Estimates, from a fitted model

KS3Sb exhibits an ML-estimated fundamental gap of 2.1 electronvolts. The ML-estimated energy gap of Pt0.291Pd0.679S2 (room temperature) is 0.58 electronvolts.